formula; space group; functional; plasma frequency along the direction where it is lowest [eV]
Sr4PtAu5; P4/mmm, no. 123; ML-r²SCAN; 3.77
Ca2Sc2Sn2O; I4/mmm; ML-r²SCAN; 0.89
HfFe2Si2; I4/mmm; ML-r²SCAN; 3.07
Sr6Zn9AgIr12Au10; P-4m2, no. 115; ML-r²SCAN; 1.90
Ba3In3Sn; C2/m, no. 12; ML-r²SCAN; 0.98
ZrCo4Al8; I4/mmm, no. 139; ML-r²SCAN; 2.77
Tb2U3Fe12As4P7; Pm, no. 6; ML-r²SCAN; 0.97
SrSn2Ir; Pnma, no. 62; ML-r²SCAN; 2.46
HfTi4Zn4Cu8Ni; C2; ML-r²SCAN; 2.23
Ba2Pt4Ga3Au; P-4m2, no. 115; ML-r²SCAN; 2.88
Mn5Zn2Bi; P4mm, no. 99; ML-r²SCAN; 1.91
YPtB4; I4/mmm; ML-r²SCAN; 2.33